AgMoO$_{6}$As(001) surface [P2$_{1}$2$_{1}$2$_{1}$] by ML-DFT (r2SCAN) → surface energy σ 0.3 J m-2